Estimated by a model fitted to DFT

| formula | theory | remark | interfacial work of separation [J m-2] |
|---|---|---|---|
| anti-rutile-structured Ti2N(110)–Sr(001) interface | ML-r2SCAN+rVV10 | this method has passed no lab check, and failed one on pairs that react | 1.54 |